A fitted model's guesses for possibly hypothetical materials (not first-principles results)

Calculations on melt-quenched amorphous Ta0.71La0.29O2.21 with ML-r²SCAN+rVV10 (remark: a learned potential made the glass) yield a formation energy relative to the pure elements of -3.27 eV per atom.
Calculations on As6Sn2Sr5 (space group Pbam, no. 55) with ML-r2SCAN yield a bulk elastic modulus of 42.4 GPa.
With ML-r²SCAN+rVV10, we obtain for RbKGeTe2O (space group C2/m) an electron effective mass m* of 0.53 m0.
With ML-r2SCAN, we obtain for a-SiO2/a-HfO2 (oxide layer: 75% Ta + 25% W) (remark: a learned potential made the glass; this method failed a lab check; the HfO2 is largely crystalline) a Vt shift of -0.226 V.
Calculations on Ta2Se(001) on a cubic CdSe(110) substrate with ML-r²SCAN+rVV10 with HSE06 band edges (remark: this method failed a lab check) yield an n-type SBH of -0.37 eV.
With ML-r2SCAN, we obtain for Ca2N3Nb (space group Cmce, no. 64) an estimated band gap of 2.28 eV.
With ML-r²SCAN+rVV10 with HSE06 band edges, we obtain for an In vacancy (V_In) in InSe2 (space group C2/m, no. 12) (at the defect's most favorable μ limit) (remark: further charges may be stable) a formation energy (EF = Eg/2) of 1.44 eV.
With ML-HSE06 with spin-orbit coupling where it matters, over all directions, we obtain for Ba2Sr7Ta3V3O24 (space group Pm) an electron effective mass m* of 2.69 m0.